## Mg2Pd3S8 (C2/m), (100) surface, from the bulk band edges
ML-HSE06 results
ionization potential: 6.8 eV

## Ca₂CuPb₄ (P-4m2, no. 115), (104) face
ML-r²SCAN+rVV10 results
surface energy: 0.6 J/m²

## Ca₂Pd₃PtSn₄ (P-4m2, no. 115)
ML-r²SCAN results
plasma frequency: 5.0 eV

## non-crystalline Nb–Bi–O (24 at.% Nb, 6.4 at.% Bi and 69.6 at.% O)
ML-r²SCAN results
remark: a learned potential made the glass
static dielectric constant: 26

## non-crystalline GeSiAsTeSe (atomic ratio Ge:Si:As:Te:Se = 11:15:17:42:15)
ML-r²SCAN+D3 results
remark: a learned potential made the glass
formation energy: 0.0 eV/atom

## amorphous Ta52Al26Zn12Mo10 oxide
ML-r²SCAN results
remark: a learned potential made the glass
static dielectric constant: 14

## Ni₅Sb₃F (I4/mcm, no. 140)
ML-r²SCAN+rVV10 results
remark: without LO-TO splitting
top optical phonon: 342 cm⁻¹

## non-crystalline Si–Ga–O–N (28.6 at.% Si, 10.6 at.% Ga, 36.5 at.% O and 24.3 at.% N)
ML-r²SCAN+rVV10 results
remark: a learned potential made the glass
formation energy: -1.9 eV/atom

## Zn₂SiAs₄ (Pnma, no. 62), (013) face, from the bulk band edges
ML-r²SCAN results
ionization potential: 5.0 eV

## W₃Ti gate electrode on a-Al₂O₃
ML-r²SCAN results
remark: a learned potential made the glass; this method failed a lab check
effective work function: 3.9 eV

## non-crystalline GeAsSe (atomic ratio Ge:As:Se = 29:10:61)
ML-r²SCAN+D3 results
remark: a learned potential made the glass
estimated gap without tail states: 1.6 eV

## Al (P6₃/mmc, no. 194), indium dissolved at low concentration
ML-r²SCAN results
heat of solution from its element: 0.9 eV

## non-crystalline Al–Si–Y–O (16.7 at.% Al, 14.5 at.% Si, 5.9 at.% Y and 62.9 at.% O)
an ML model of a learned potential results
density: 3.0 g/cm³

## 1L-GaS on a Zn(10-10) electrode
ML-r²SCAN+rVV10 results
unrelaxed work of separation: 0.3 J/m²

## In0.875Al0.125As0.3125P0.6875/In0.8125Ga0.1875As0.8125Sb0.1875 on GaAs(110)
ML-HSE06 + spin-orbit coupling results
remark: this method failed a lab check
hole barrier from the first layer into the second: -0.7 eV

## Ag₂F(10-10) on top of AlInAs₂(100) [zincblende (110)]
ML-r²SCAN+rVV10 results
remark: this method failed a lab check
work of separation: 1.9 J/m²